# Machine-learning estimates

| crystal | symmetry | case | theory | mode-heat-capacity-weighted average anharmonic linewidth as a percentage of frequency |
|---|---|---|---|---|
| triclinic BiAs2Se4 | #1 | for T = 300 K | ML-r2SCAN+rVV10 | 4.00 |
| Ba2GeTe2S2 | P21/m | at 300 K | ML-r2SCAN+rVV10 | 2.39 |
| monoclinic NaInO2 | #5 | for T = 300 K | ML-r²SCAN | 2.30 |
| Cu3NbTe2Se2 | Cmm2 | at 300 K | ML-r2SCAN+rVV10 | 1.32 |
| rhombohedral Ca3TeO6 | #148 | for T = 300 K | ML-r2SCAN+rVV10 | 1.34 |
| rhombohedral K2Y3BO4N2 | #166 | for T = 300 K | ML-r²SCAN | 1.86 |
| tetragonal ScSbOF4 | #123 | for T = 300 K | ML-r²SCAN | 5.93 |
| monoclinic Gd3Ga5TiO14 | #15 | for T = 300 K | ML-r²SCAN | 3.34 |
| NaMgCl3 | Pnma | at 300 K | ML-r2SCAN+U | 5.59 |
| orthorhombic HoSi2F11 | #72 | for T = 300 K | ML-r²SCAN | 3.86 |
| rhombohedral Ca6LaSc(BO3)6 | #148 | for T = 300 K | ML-r²SCAN | 4.55 |
| monoclinic NbS3 | #14 | for T = 300 K | ML-r2SCAN+rVV10 | 0.96 |